ML estimates for materials that may not exist (not first-principles results):

* Li₃Sn₂Si₃P₆ (I4̄3m), V_Sn center: ML-HSE06 (remark: further charges may be stable) transition level above valence band (0/-1) 0.05 eV
* LuCoB₆Ir (P6/mmm): ML-r2SCAN mean linear thermal expansion at 300 K 6.6 ppm/K
* β-AlGaO3/β-AlIn0.5Ga0.5O3 on β-Al0.25Ga1.75O3(001): an ML model of a dielectric-dependent hybrid + SOC (remark: this method failed a lab check) hole barrier from the first layer into the second -0.22 eV
* BaSn(BO3)2 (R-3), Ga on B's site: ML-r2SCAN with HSE06 band edges (remark: further charges may be stable) transition level above valence band (0/-1) 4.98 eV
* amorphous SiO₂/HfO₂ stack with an oxide layer whose cations are 50% cerium and 50% gallium: ML-r2SCAN (remark: a learned potential made the glass; this method failed a lab check; the HfO2 is largely crystalline) threshold shift -0.279 V
* monolayer ZrS3 on TiC(100): ML-r2SCAN+rVV10 unrelaxed work of separation 0.43 J/m²
* CaTa2O6 (Pbam): ML-r2SCAN electronic permittivity 4.47
* FeBr₂ (2L): ML-r2SCAN+rVV10 (remark: this method failed a lab check) work of separation 0.214 J/m²
* CoSi₂ contact to GaP(001): ML-r2SCAN interface energy 1.40 J/m²
* Te (P6₃/mmc), Rh as a dilute alloying solute: ML-r2SCAN heat of solution from its element -0.74 eV
* non-crystalline Ta₀.₉₅Al₀.₀₅OxNy (N/(N+O) = 0.33): ML-r2SCAN+rVV10 (remark: a learned potential made the glass) formation energy -2.42 eV/atom
* Fe₈As (I4/mmm), neutral V_Fe center, in the iron-rich limit: ML-r2SCAN formation energy 1.13 eV